These calculated values have been blurred a little, so none is exact

crystal	space group	case	functional	remark	result
monoclinic HfO2	No. 14	N–Cu complex (N(O)–Cu(i))	approximate DFT-HSE06	-	binding energy (positive if bound) for neutral pair from neutral constituents 4.08 eV
beta-N4Si3	No. 176	Si–H complex (Si(N)–H(i))	approximate DFT-HSE06	-	binding energy (positive if bound) for (Si(N)-H(i))′′ formed from Si(N)′ + H(i)′ 0.01 eV
wurtzite GaN	No. 186	Be–Zn complex (BeGa–ZnGa)	approximate DFT-HSE06	-	binding energy (positive if bound) for (Be(Ga)-Zn(Ga))′′ formed from Be(Ga)′ + Zn(Ga)′ -0.34 eV
zinc-blende SiGe	F-43m	C on Si's site next to interstitial O, an ordered alloy	approximate DFT-HSE06	C_Si–O_i(0) can rearrange into a lower defect; C_Si(0) can rearrange into a lower defect	binding energy (positive if bound) for neutral pair from neutral constituents 0.49 eV
GaInO4Zn	No. 10	Al–Al complex (AlZn–AlZn), an ordered alloy	approximate DFT-HSE06	-	binding energy (positive if bound) for E_F at midgap -0.44 eV
zincblende AlAs	-	C–Te complex (CAs–TeAs)	approximate DFT-HSE06	-	binding energy (positive if bound) for neutral pair from neutral constituents 2.55 eV
monoclinic O2Zr	-	Ge–Sc complex (GeZr–ScZr)	approximate DFT-HSE06	-	binding energy (positive if bound) for (Ge(Zr)-Sc(Zr))′′′ formed from Ge(Zr)′′ + Sc(Zr)′ 0.1 eV
rocksalt MgO	-	vacancy–H complex (v(O)–H(i))	approximate DFT-HSE06	the atom fills the vacancy	binding energy (positive if bound) for (v(O)-H(i))• formed from v(O)× + H(i)• 4.01 eV
wurtzite AlN	No. 186	Hf–O complex (HfAl–ON)	approximate DFT-HSE06	-	binding energy (positive if bound) for (Hf(Al)-O(N))•• formed from Hf(Al)• + O(N)• -0.48 eV
HfO4Zr	No. 7	Al–La complex (AlHf–LaHf), an ordered alloy	approximate DFT-HSE06	the host may rearrange around Al_Hf–La_Hf(+1); the host may rearrange around La_Hf(+1)	binding energy (positive if bound) for (Al(Hf)-La(Hf))• formed from Al(Hf)× + La(Hf)• 1.4 eV
α-Ge	-	P–H complex (P(Ge)–H(i))	approximate DFT-HSE06	-	binding energy (positive if bound) for E_F at the CBM 0.79 eV
wurtzite OZn	-	S–H complex (S(O)–H(i))	approximate DFT-HSE06	-	binding energy (positive if bound) for neutral pair from neutral constituents 0.33 eV
sapphire (Al2O3)	-	Mg–Si complex (MgAl–SiAl)	approximate DFT-HSE06	-	binding energy (positive if bound) for (Mg(Al)-Si(Al))× formed from Mg(Al)′ + Si(Al)• 0.22 eV
4H-CSi	No. 186	F–O complex (F(i)–O(i))	approximate DFT-HSE06	-	binding energy (positive if bound) for (F(i)-O(i))• formed from F(i)• + O(i)× 1.48 eV
β-Ga2O3	-	Fe–In complex (FeGa–InGa)	approximate DFT-HSE06	-	binding energy (positive if bound) for E_F at midgap -0.14 eV
rhombohedral LaAlO3	R-3c	vacancy of La next to interstitial H	approximate DFT-HSE06	the host may rearrange around v_La–H_i(0)	binding energy (positive if bound) for (v(La)-H(i))× formed from v(La)′ + H(i)• 1.81 eV
CaF2	No. 225	Na–F complex (Na(Ca)–F(i))	approximate DFT-HSE06	the host may rearrange around F_i(+1)	binding energy (positive if bound) for Fermi level at the host's own trapped hole's level -0.3 eV
C	No. 227	Mg–N complex (MgC–NC)	approximate DFT-HSE06	-	binding energy (positive if bound) for (Mg(C)-N(C))′ formed from Mg(C)′′ + N(C)• 4.97 eV
α-OSn	No. 129	Na–H complex (Na(Sn)–H(i))	approximate DFT-HSE06	-	binding energy (positive if bound) for E_F at the VBM 0.58 eV
O4SiZr	No. 141	Al–vacancy complex (AlSi–VO)	approximate DFT-HSE06	-	binding energy (positive if bound) for (Al(Si)-v(O))′ formed from Al(Si)′ + v(O)× -0.23 eV
rutile O2Sn	-	N–N complex (NO–NO)	approximate DFT-HSE06	-	binding energy (positive if bound) for (N(O)-N(O))′′ formed from N(O)′ + N(O)′ -0.04 eV
diamond cubic Si	Fd-3m	Sn on Si's site next to interstitial Co	approximate DFT-HSE06	-	binding energy (positive if bound) for E_F at the CBM -0.33 eV
zincblende AsGa	-	Ga–Si complex (GaAs–SiAs)	approximate DFT-HSE06	-	binding energy (positive if bound) for E_F at the CBM -0.58 eV